Estimated by a model fitted to DFT

hexagonal BN, single K interstitial adjacent to Mn occupying one B site by surrogate HSE06 (remark: shallow levels aren't counted) → +2/+1 ionization level above the VBM 0.39 eV
CaF2 (Fm-3m), As interstitial [+1], fluorite-type by ML-predicted r2SCAN → diffusion barrier 1.1 eV
ZnO (P63mc), Ru migration by the interstitial mechanism, wurtzite, charge +3 by ML-predicted HSE06 → hopping barrier for long-range diffusion 1.38 eV
HfZrO4 (Pc), nearest-neighbour pair of the V_Zr defect and one Be atom in place of a host Hf atom, an ordered alloy by ML-predicted HSE06 (remark: shallow levels aren't counted) → -2/-3 level, VBM-referenced 2 eV